According to ML-r2SCAN, quasi-harmonic to first order, K6BeO4 [P42/nmc] has a direction-averaged linear expansion coefficient αL(300 K) computed with the r2SCAN functional of 23.6 ×10⁻⁶ K⁻¹. At the ML-r2SCAN+U level, rhombohedral MnPtF₆ [R3̄] shows an orientation-averaged linear expansion coefficient α(300 K) of 18.9 ×10⁻⁶ K⁻¹. According to ML-r2SCAN, cubic Nb₃Al₂O [P4₁32] has an orientation-averaged linear expansion coefficient α(300 K) of 7.2 ×10⁻⁶ K⁻¹. At the ML-r2SCAN+rVV10, quasi-harmonic to first order level, orthorhombic Cs₂ZnHfS₄ [Fddd] shows a direction-averaged linear expansion coefficient αL(300 K) computed with the r2SCAN functional of 22.6 ×10⁻⁶ K⁻¹. According to ML-r2SCAN+rVV10, rhombohedral SnSe₇O₈ [R3m] has an orientation-averaged linear expansion coefficient α(300 K) of 16.7 ×10⁻⁶ K⁻¹. According to ML-r2SCAN, quasi-harmonic to first order, hexagonal InFe₃B₈ [P6/mmm] has a direction-averaged linear expansion coefficient αL(300 K) computed with the r2SCAN functional of 8.2 ×10⁻⁶ K⁻¹. At the ML-r2SCAN level, Zr2Al2Ag37Pb2N2 [Amm2] shows an orientation-averaged linear expansion coefficient α(300 K) of 19.0 ×10⁻⁶ K⁻¹. At the ML-r2SCAN level, LaAl7N8 [Cm] shows an orientation-averaged linear expansion coefficient α(300 K) of 4.0 ×10⁻⁶ K⁻¹. At the ML-r2SCAN, quasi-harmonic to first order level, hexagonal CaIr₆Si₄ [P6̄m2] shows a direction-averaged linear expansion coefficient αL(300 K) computed with the r2SCAN functional of 6.9 ×10⁻⁶ K⁻¹. At the ML-r2SCAN level, rhombohedral PtTe₁₅O₄₈ [R3̄] shows an orientation-averaged linear expansion coefficient α(300 K) of 5.9 ×10⁻⁶ K⁻¹. At the ML-r2SCAN, quasi-harmonic to first order level, Y3Sb2Te [Amm2] shows a direction-averaged linear expansion coefficient αL(300 K) computed with the r2SCAN functional of 10.9 ×10⁻⁶ K⁻¹. According to ML-r2SCAN, quasi-harmonic to first order, monoclinic EuPtSn₂O₆ [P2₁] has a direction-averaged linear expansion coefficient αL(300 K) computed with the r2SCAN functional of 6.4 ×10⁻⁶ K⁻¹. At the ML-r2SCAN, quasi-harmonic to first order level, tetragonal iron antimonate [I4̄m2] shows a direction-averaged linear expansion coefficient αL(300 K) computed with the r2SCAN functional of 3.7 ×10⁻⁶ K⁻¹. According to ML-r2SCAN, quasi-harmonic to first order, monoclinic Lu₂CO₅ [C2/c] has a direction-averaged linear expansion coefficient αL(300 K) computed with the r2SCAN functional of 6.9 ×10⁻⁶ K⁻¹. At the ML-r2SCAN+rVV10 level, tetragonal lithium gallium telluride [P4₁2₁2] shows an orientation-averaged linear expansion coefficient α(300 K) of 12.9 ×10⁻⁶ K⁻¹. According to ML-r2SCAN, tetragonal Sc₁₂Fe₃₃Si₂Ge₄Pt₁₈ [P4/mmm] has an orientation-averaged linear expansion coefficient α(300 K) of 10.4 ×10⁻⁶ K⁻¹. According to ML-r2SCAN, quasi-harmonic to first order, CsY3Ti12Bi2C3 [P-4m2] has a direction-averaged linear expansion coefficient αL(300 K) computed with the r2SCAN functional of 9.2 ×10⁻⁶ K⁻¹. According to ML-r2SCAN, tetragonal YAg₂Al₂ [I4/mmm] has an orientation-averaged linear expansion coefficient α(300 K) of 13.8 ×10⁻⁶ K⁻¹. According to ML-r2SCAN, tetragonal Zr₅ZnSn₂ [I4/mcm] has an orientation-averaged linear expansion coefficient α(300 K) of 8.8 ×10⁻⁶ K⁻¹. At the ML-r2SCAN, quasi-harmonic to first order level, CeLaPaO6 [P-1] shows a direction-averaged linear expansion coefficient αL(300 K) computed with the r2SCAN functional of 9.1 ×10⁻⁶ K⁻¹. According to ML-r2SCAN, hexagonal Y₂CSe [P6₃/mmc] has an orientation-averaged linear expansion coefficient α(300 K) of 9.8 ×10⁻⁶ K⁻¹. According to ML-r2SCAN, quasi-harmonic to first order, monoclinic Sr₂₃VO₂₈ [P2] has a direction-averaged linear expansion coefficient αL(300 K) computed with the r2SCAN functional of 12.5 ×10⁻⁶ K⁻¹. At the ML-r2SCAN level, tetragonal RbK₂AsO₄ [I4̄2m] shows an orientation-averaged linear expansion coefficient α(300 K) of 23.0 ×10⁻⁶ K⁻¹. At the ML-r2SCAN, quasi-harmonic to first order level, Sc2Si [Pnma] shows a direction-averaged linear expansion coefficient αL(300 K) computed with the r2SCAN functional of 10.1 ×10⁻⁶ K⁻¹.